Fr2Lu8B4O17 (Pmmn)
functional: ML-r²SCAN
E_g (r2SCAN, no SOC): 1.11 eV

monoclinic CaNiRuSc₂ (C2/m)
functional: ML-r²SCAN
absorptive part of the interband relative permittivity at 2 eV: 16.5